Surrogate-model predictions (not simulated directly).

| Compound | Symmetry | Case | Method | Median group velocity v$_{g}$ of the heat carriers [km s⁻¹] |
|---|---|---|---|---|
| Ca2MoN3 | P-1 | at 300 K | ML-r2SCAN | 3.25 |
| cesium palladium sulfide (Cs$_{2}$PdS$_{2}$) | Immm | temp. 300 K | ML-r2SCAN | 1.89 |
| Li2ZrCdSiS6 | P-1 | at 300 K | ML-r2SCAN | 2.38 |
| WSeS | R3m | at 300 K | ML-r2SCAN+rVV10 | 2.81 |